| crystal | symmetry | method | highest longitudinal phonon frequency at gamma [cm-1] |
|---|---|---|---|
| orthorhombic Ca5Se4O | Immm, No. 71 | ML-r2SCAN+rVV10 | 411 |
| orthorhombic Dy4GaSbS9 | Aea2, No. 41 | ML-r²SCAN | 399 |